Estimates, from a fitted model

# ML-estimated formation energy [eV/atom]; ML-estimated Debye temperature [kelvin]; ML-estimated elastic modulus [GPa]; ML-estimated bulk modulus [gigapascals]; ML-estimated thermal conductivity [W/(m K)]
SmBaS2O8, -2.62 351 76 65 1.98
Au$_{0.6}$Pd$_{0.4}$, -0.10 210 110 174 176
Cd$_{0.89}$Fe$_{0.11}$S, -0.73 222 49 61 2.85
Rb2AgBr3, -1.53 136 19 17.1 0.53
Lu$_{3}$Dy$_{13}$O$_{24}$, -3.89 383 180 150 6.4
VFe2, -0.12 494 240 203 15.7
TaMg2, 0.09 298 110 80 18.9
cesium tetrafluoroberyllate, -3.32 191 25 22.4 1.01
V$_{6}$YbTe$_{8}$, -0.66 220 76 57 2.10
Mn$_{2}$Cr, -0.08 462 210 141 8.1
Zn$_{11}$Sn$_{2}$, -0.02 265 76 68 53
Ca3Bi, -0.68 224 49 31.4 1.59
HoFeTe$_{3}$, -0.83 181 57 43.3 1.05
SrLiP, -1.11 384 90 46.4 3.54
Y$_{2}$ZnO$_{4}$, -3.32 463 160 136 6.1
Rb$_{4}$P$_{6}$S$_{17}$, -0.68 183 18 12.6 1.31